Properties predicted by machine learning for real and hypothetical materials (not first-principles results)

Q: What does ML-r2SCAN on a learned potential's paths give for Pd migration by the vacancy mechanism in ZrPdAgZn (space group F-43m) (path: the easiest)?
A: The diffusion barrier is 1.0 eV.

Task: estimate the ML-r²SCAN result for a neutral oxygen-site vacancy in CaCu3Pd3RuO12 (space group R-3, #148) (O-rich limit).
Answer: ΔEf 2.1 eV

Task: estimate the ML-r2SCAN+U result for Ni5GeO4(BO3)2 (space group Pnma).
Answer: hole effective mass mh* 4 m₀

Q: What does ML-r2SCAN+rVV10 give for the (10-11) surface of PtRhTe2 (space group R3m)?
A: The surface energy γ is 0.7 J m⁻².

Q: What does ML-r2SCAN+rVV10 give for W–Ge–Se glass (34 at.% W, 25 at.% Ge and 41 at.% Se) (remark: a learned potential made the glass)?
A: The formation energy per atom (E_form) is -0.1 eV/atom.

Q: What does ML-HSE06 give for MgFeO(GdO3) (space group Pnma, #62)?
A: The high-frequency dielectric constant ε∞ is 4.4.

Task: estimate the ML-r2SCAN+rVV10 result for the (0001) surface of VHSe2 (space group P6_3/mmc, #194).
Answer: ionisation energy 5.6 eV

Q: What does ML-r²SCAN give for Ni–Y–Co glass (54 at.% Ni, 36 at.% Y and 10 at.% Co) (remark: a learned potential made the glass)?
A: The density is 6.7 g/cm³.

Q: What does ML-r²SCAN give for Ag2CdSiTeS3 (space group Cm, #8)?
A: The electron band mass is 0.20 m₀.

Q: What does ML-r2SCAN with hybrid band edges give for the amorphous HfPbO4/GaN heterojunction (remark: a learned potential made the glass; this method failed a lab check)?
A: The Ec(HfPbO4) - Ec(GaN) is 0.6 eV.

Task: estimate the ML-r2SCAN+U result for Ni3Ga(PO4)4 (space group P2, #3).
Answer: estimated E_gap 0.2 eV

Q: What does ML-r²SCAN give for the (0001) surface of Nb2V3Mn (space group P6_3/mmc, #194)?
A: The surface energy γ is 3.1 J m⁻².

Task: estimate the ML-r2SCAN+rVV10 result for Fm-3m MgO(100)/F-43m CdTe(110) (remark: this method failed a lab check).
Answer: work of interfacial separation 0.3 J m⁻²

Q: What does ML-HSE06 + spin-orbit coupling give for the interface of Ga0.8125In0.1875P with InP on a (001) GaAs substrate (remark: this method failed a lab check)?
A: The Ec(InP) - Ec(In0.1875Ga0.8125P) is -0.4 eV.

Task: estimate the ML-HSE06 result for Rb2NaCaCl5 (space group Cmc2_1, #36).
Answer: estimated E_gap 6.3 eV

Task: estimate the ML model of a dielectric-dependent hybrid + spin-orbit coupling result for the interface of β-In0.5Al1.5O3 with β-Ga2O3 on a (001) β-Al0.25Ga1.75O3 substrate (remark: this method failed a lab check).
Answer: Ec(β-Ga2O3) - Ec(β-Al1.5In0.5O3) -0.8 eV

Q: What does ML-DD-RSH-CAM give for substitutional aluminum on the zirconium site in Zr3GeO8 (space group I-42m, #121) (remark: further charges may be stable)?
A: The (-/0) charge transition level above the VBM is 1.6 eV.

Q: What does ML-r2SCAN with hybrid band edges give for amorphous Si0.8Sc0.2O1.38N0.35 on GaN (remark: a learned potential made the glass; this method failed a lab check)?
A: The Ec(Si0.8Sc0.2O1.38N0.35) - Ec(GaN) is 3.2 eV.

Task: estimate the ML-r2SCAN+rVV10 result for Fm-3m Pb(111)/I4/mmm Sr2ZnN2(001) (remark: this method failed a lab check).
Answer: work of interfacial separation 0.8 J m⁻²

Q: What does ML-r²SCAN give for the (010) surface of RbLuPtTeO7 (space group Ima2, #46) (from the bulk band edges)?
A: The ionisation energy is 5.5 eV.

Q: What does ML-DD-RSH-CAM give for AlGe3N5 (space group Cm, #8)?
A: The estimated E_gap is 3.7 eV.

Q: What does ML-r2SCAN+rVV10 with HSE06 band edges give for P-4m2 HgCdTe2(100) [zincblende (110)] on a P-4m2 HgCdTe2(112) [zincblende (110)] substrate, fit 2?
A: The Ev(film) - Ev(substrate) is 0.0 eV.

Q: What does ML-r²SCAN give for Ho5BiS4 (space group Immm, #71)?
A: The B0 is 89 GPa.

Task: estimate the ML-r2SCAN+rVV10 with HSE06 band edges result for the Pt3Sn(111)/Li2O(110) interface.
Answer: n-type Schottky barrier height 4.0 eV